| Formula | Functional | Remark | Work of separation per unit area [J/m^2] |
|---|---|---|---|
| Pnma SrSnO3(010) on I-42m Cu2HgGeS4(001) | ML-r2SCAN+rVV10 | this method failed a lab check | 0.99 |